A fitted model's guesses (not first-principles results):

[ML-HSE] CuSi2O5 (space group Pnma, no. 62): estimated bandgap energy = 4.53 eV